The following values are all machine-learning estimates of the named functional's results, rather than calculations or measurements. Some random noise has been added.

Applied to potassium (110) in contact with N-terminated ditantalum nitride (0001) across an interface containing 5.0e14 oxygen atoms per square centimetre (remark: not checked against measurements), estimated r2SCAN gives the relaxed separation work as about 1.35 J/m2.
The relaxed work of adhesion for hafnium carbide (001) covered first with 14.0 titanium atoms per square nanometre and then with lanthanum (111) (remark: this method has passed no lab check, and failed one on pairs that react), according to estimated r²SCAN+rVV10, is 2.5 J/m2.
This section concerns the Zn_i defect at the buried interface of pentatantalum trisilicide-covered germanium (001) (remark: an idealized interface), whose dopant segregation energy (best interface site relative to the semiconductor interior, negative if the interface is preferred) in estimated r2SCAN is about -3.0 eV.
For an extra chlorine atom between lattice sites added to a vacancy with three B on neighbouring lattice sites in diamond-cubic Ge (Fd-3m, No. 227) (remark: all defects neutral), the interstitial trapping energy expected from estimated HSE06 is 4.20 eV.
Result for Fe on Ge's site next to Sb on Ge's site in diamond-cubic Ge (Fd-3m), estimated HSE06 level, association energy (neutral defects, > 0 is attractive): 1.43 eV.
If estimated HSE06 is used for a defect pair of substitutional In and substitutional Be (In_Si–Be_Si) in silicon, the resulting association energy (> 0 is attractive) for neutral defects is 0.9 eV.
Using estimated r2SCAN, we find that the energy of segregation (dopant at the optimal interface site minus dopant in the semiconductor) for interstitial iron at the interface that germanium (111) forms with TaNi2 (relaxed from COD 1522278) (remark: an idealized interface) is -2.5 eV.
Note that the estimated r2SCAN energy of segregation (dopant at the optimal interface site minus dopant in the semiconductor) for Mg0.8Al0.2O1.1 on silicon (001) with the P_Si substitutional defect at the interface (remark: an idealized interface; a learned potential made the glass) is -0.5 eV.
[estimated r2SCAN] The relaxed separation work (lower of the values for leaving the impurity on the film or on the substrate) for bismuth (0001) on molybdenum dioxide (-101) with sulfur at 1.62 monolayer coverage where the two meet (remark: not checked against measurements) is 0.0 J/m2.
With the estimated HSE06 functional, the cumulative binding energy for the SbSiV cluster in diamond-cubic Ge (Fd-3m) (remark: all defects neutral) works out to 1.4 eV.
Result for a Fe–Si defect pair (FeW–SiSe) in 2H-WSe2 (P63/mmc), estimated HSE06 level, complex binding energy (> 0 is attractive) for neutral pair from neutral constituents: 1.3 eV.
The estimated HSE06 data give the binding energy (positive if bound) for neutral pair from neutral constituents for Au on Be's site next to H on O's site in wurtzite BeO (P63mc) as 4.2 eV.
Density functional theory with estimated HSE06 puts the complex binding energy (neutral pair from neutral constituents, isolated defects minus complex) for As on P's site next to Cr on Ga's site in zinc-blende GaP (F-43m) at about 0.6 eV.
Estimated binding energy of the added interstitial for the defect in Ge made by adding the carbon interstitial to the dopant-decorated vacancy Sb4V (remark: all defects neutral) (estimated HSE06): about 0.7 eV.
Here the minimum segregation energy (interface minus semiconductor interior, at the most favourable site) for boron at a site normally held by Ge at the interface that germanium (111) forms with niobium-germanium (A15) (remark: an idealized interface) is given by estimated r2SCAN as about -1.6 eV.
We consider an interstitial scandium atom adjacent to germanium-site manganese in zinc-blende SiGe (F-43m, long-range-ordered alloy), for which the estimated HSE06 binding energy (positive if they attract) (between neutral defects) is 2.65 eV.
We report the estimated HSE06 pairing energy (neutral defects, energy released on pairing) for Hf substituting for Ge next to the Ag interstitial (Hf_Ge–Ag_i) in zinc blende Si0.5Ge0.5 (ordered alloy phase) as 2.0 eV.
